Estimated by a model fitted to DFT

We ran ML-predicted r2SCAN+rVV10 on Cu(001) deposited on wurtzite-structured GaN(10−10) (remark: this method failed its lab check) and found that its work of interfacial separation per unit area is 2.05 J/m2. We ran ML-predicted r2SCAN+rVV10 on cubic LaSn3(110) on a CsCl-type PrHg(111) substrate and found that its interface separation energy is 2.07 J/m2. When cubic BaTe(100) on an orthorhombic MgTi2O5(110) substrate is calculated with ML-predicted r2SCAN+rVV10, the interface separation energy is 0.81 J/m2. When Fm-3m Tl2PtCl6(110) on Fm-3m NaH(100) is calculated with ML-predicted r2SCAN+rVV10, the interface separation energy is 0.29 J/m2. We ran ML-predicted r2SCAN+rVV10 on hexagonal Nb2AlC(0001) on a rhombohedral RbYS2(0001) substrate (remark: this method failed a lab check: work of separation) and found that its interface separation energy is 0.37 J/m2. When hcp Os(10-11) on a hexagonal Ti3Se4(10-10) substrate is calculated with ML-predicted r2SCAN+rVV10, the interface separation energy is 2.58 J/m2. We ran ML-predicted r2SCAN+rVV10 on cubic Fe(110) on a CsCl-type TbZn(110) substrate and found that its interface separation energy is 3.37 J/m2. When Co(0001) deposited on B-terminated CuAl2-structured Ta2B(001) is calculated with ML-predicted r2SCAN+rVV10 (remark: this method has passed no lab check, and failed one on pairs that react), the work of interfacial separation per unit area is 4.83 J/m2. When In(101) deposited on δ-MoN-structured MoN(10−11) is calculated with ML-predicted r2SCAN+rVV10 (remark: this method has passed no lab check, and failed one on pairs that react), the work of interfacial separation per unit area is 2.07 J/m2. When rhombohedral Ga2O3(0001) on a zinc-blende AlSb(111)B substrate is calculated with ML-predicted r2SCAN+rVV10, the interface separation energy is 1.82 J/m2. We ran ML-predicted r2SCAN+rVV10 on fluorite CaF2(110) on a cubic NaCl(110) substrate and found that its interface separation energy is 0.77 J/m2. When monoclinic TiS3(10-1) on a cubic Si(100) substrate is calculated with ML-predicted r2SCAN+rVV10, the interface separation energy is 1.56 J/m2.